compound & space group & case & method & remark & transition level below conduction band (+1/0) [eV] \\
\hline
TeSe2 & R-3m, #166 & point defect H_i & ML-DFT-HSE06 & further charges may be stable & 0.01 \\
Al2Ca3P4 & C2/c, #15 & point defect Si_Al & ML-r2SCAN with HSE06 band edges & further charges may be stable & 0.17 \\
MoZnTeO6 & P2_12_12, #18 & point defect Fe_Zn & ML-DFT-HSE06 & further charges may be stable & 1.76 \\
InMg2PN4 & Pmn2_1, #31 & point defect Al_Mg & ML-DFT-HSE06 & further charges may be stable & 0.06 \\
Sb3O4F & P21/c & F vacancy & ML-r2SCAN with HSE06 band edges & further charges may be stable & 1.32 \\
Zn2GeSiN4 & I-4, #82 & point defect Sb_Si & ML-DD-RSH-CAM & further charges may be stable & 0.60 \\
MgB2C2 & Cmce, #64 & point defect Sr_C & ML-r2SCAN with HSE06 band edges & further charges may be stable & 0.93 \\
orthorhombic SnCaO3 & - & point defect Cl_O & ML-r2SCAN with HSE06 band edges & further charges may be stable & 0.00 \\
Zn4SeS3 & Pmn21 & interstitial Se & ML-r2SCAN+rVV10 with HSE06 band edges & further charges may be stable & 2.51 \\
Ca6Sr4Si5 & Imma, #74 & point defect H_i & ML-r2SCAN with HSE06 band edges & further charges may be stable & 0.21 \\
Sr2In2O5 & C2/m & S on Sr's site & ML-DFT-HSE06 & further charges may be stable & 1.65 \\
BaAgScSe3 & P21/m & Mg on Ba's site & ML-DD-RSH-CAM & further charges may be stable & 1.59 \\
AuSeO3 & P-1, #2 & point defect Cl_O & ML-r2SCAN+rVV10 with HSE06 band edges & further charges may be stable & 1.10 \\
C2H8NO3P & P2_12_12_1, #19 & point defect C_i & ML-r2SCAN with HSE06 band edges & further charges may be stable & 4.93 \\
Bi2Mg2Ba & P-3m1, #164 & point defect Al_Mg & ML-r2SCAN+rVV10 with HSE06 band edges & further charges may be stable & 0.03 \\
GaInCu2Te2Se2 & C2, #5 & point defect Si_Ga & ML-r2SCAN+rVV10 with HSE06 band edges & further charges may be stable & 0.00 \\
LiFeSi2O6 & C2/c & Mn on Li's site & ML-DFT-HSE06 & further charges may be stable & 0.81 \\
InBiTeS2 & P2_1/m, #11 & point defect F_S & ML-DFT-HSE06 & further charges may be stable & 0.02 \\
schafarzikite-type MgSb2O4 & - & point defect Se_Sb & ML-DFT-HSE06 & further charges may be stable & 1.17 \\
AgTmSe2 & P2_12_12_1, #19 & point defect F_Se & ML-r2SCAN with HSE06 band edges & further charges may be stable; 4f levels left out & 0.18 \\
Tm3B5O12 & Pmna, #53 & point defect Al_Tm & ML-DFT-HSE06 & further charges may be stable; 4f levels left out & 6.61 \\
CdRb6Cl8 & Fm-3m, #225 & point defect Cd_Rb & ML-DFT-HSE06 & further charges may be stable & 1.50 \\
Al2CaO4 & P2_1/m, #11 & point defect Zr_Ca & ML-DFT-HSE06 & further charges may be stable & 1.49 \\
SrZnPF & P4/nmm & Y on Sr's site & ML-DFT-HSE06 & further charges may be stable & 0.00 \\
SnPO3F & P2_1/c, #14 & point defect In_Sn & ML-DFT-HSE06 & further charges may be stable & 3.02 \\
GaCd2AgS4 & I-42m, #121 & point defect Tb_Cd & ML-DFT-HSE06 & further charges may be stable; 4f levels left out & 0.01 \\
Cd4MgTe5 & I-4m2, #119 & point defect Co_Mg & ML-DFT-HSE06 & further charges may be stable & 2.00 \\
GaInBaF6 & P3m1, #156 & point defect Au_Ga & ML-DFT-HSE06 & further charges may be stable & 4.02 \\
Cu2MoO4 & Fddd & interstitial H & ML-r2SCAN with HSE06 band edges & further charges may be stable & 1.59 \\
Ga4SiO8 & C2/m, #12 & point defect F_O & ML-DFT-HSE06 & further charges may be stable & 0.22 \\
Nd4TeSe5 & I-4, #82 & point defect Zr_Nd & ML-DFT-HSE06 & further charges may be stable; 4f levels left out & 0.12 \\
BF3 & P4/nmm & interstitial B & ML-DD-RSH-CAM & further charges may be stable & 4.74 \\